Crystal  Symmetry  Theory  Electron effective mass [m_e]
Na2RbVO4  No. 121  ML-DFT-r2SCAN  3